## VSn2 on ZnO(000-1)
ML-r2SCAN with HSE06 band edges results
remark: this method failed a lab check
EF − Ev at the interface: 2.12 eV

## YZn/InAs (001) contact
ML-r2SCAN with HSE06 band edges results
remark: this method failed a lab check
EF − Ev at the interface: 0.88 eV